Machine-learning estimates, not calculations

{"compound": "α-Al2O3", "system": "complex of iron at an aluminum site and a vacant aluminum site", "method": "surrogate HSE06", "remark": "shallow levels aren't counted", "energy of the 0/-1 transition above the valence band top [eV]": 1.28}
{"compound": "fluorite CaF2", "system": "one Ga atom in place of a host Ca atom and substitutional Te on the F site side by side", "method": "ML-predicted HSE06", "remark": "shallow levels aren't counted", "position of the +2/+1 level above the VBM [eV]": 3.18}
{"compound": "α-quartz GeO2", "space_group": "P3121", "system": "one C atom in place of a host O atom in the first coordination shell of a single La atom replacing Ge", "method": "ML-predicted HSE06", "remark": "shallow levels aren't counted", "transition level above valence band (+1/0) [eV]": 3.43}
{"compound": "zinc-blende GaP", "system": "Ni interstitial immediately neighbouring S occupying one P site", "method": "ML-estimated HSE06", "remark": "shallow levels aren't counted", "ε(+2/+1) above the valence band maximum [eV]": 0}
{"compound": "InGaZnO4", "space_group": "P2/m", "system": "Al atom occupying a Zn site paired with a Mn interstitial, an ordered alloy", "method": "ML-HSE06", "remark": "shallow levels aren't counted", "transition level above valence band (+2/+1) [eV]": 2.32}
{"compound": "HfZrO4", "space_group": "Pc", "system": "P_Hf substitution next to a C atom at an interstitial site, an ordered alloy", "method": "ML-predicted HSE06", "remark": "shallow levels aren't counted", "transition level for +1/-1 relative to the VBM [eV]": 3.56}
{"compound": "β-Ga2O3", "system": "complex of the In-on-Ga substitution and the La-on-Ga substitution at nearest-neighbour separation", "method": "ML-HSE06", "remark": "shallow levels aren't counted", "transition level above valence band (+1/0) [eV]": 0.57}
{"compound": "β-Si3N4", "system": "C on Si's site next to interstitial Li", "method": "estimated HSE06", "remark": "shallow levels aren't counted", "transition level above valence band (-1/-3) [eV]": 4.8}